Estimates, from a fitted model

Each compound, then its ML-estimated coefficient of thermal conductivity [W/(m K)]
Se2 Yb1 Zn2, 1.98
Zr1.12Ir0.98Sb0.846P0.054, 6.6
Ag3OS2.69Se1.31, 0.383
cobalt(III) sulfide, 7.7
Ag1 Cs1 I2, 0.262
Li3HgPS5, 1.13
As2 Sr2 Te5, 0.74
Ge1 Na1 Rh1 (No. 62), 14.9
Na0.6Co0.9Mn0.1O2, 5.4
Pt1 S6 Sr3 Zn1, 0.97
Li2Te5, 1.16
As3 Ni1, 16.2
Ag1 Bi1 O2, 1.75
Na0.04Li0.96MgBi, 3.85
Cs2 Li1 Nb1 Te4, 0.69
Eu1 S3 Sb1, 1.05
Ag1 Fe1 O1 Se1, 2.60
B1 K1 O3 Sr1, 2.07
H6 Li2 O7 P6, 2.69
As1 Li3 Se3, 1.10
Tb2FeS4, 1.61
F17 Fe2 Na2 Rb3 Sr3, 1.60
Li2.25Na0.75Sb, 2.94
Ho5(GeSe)2, 4.20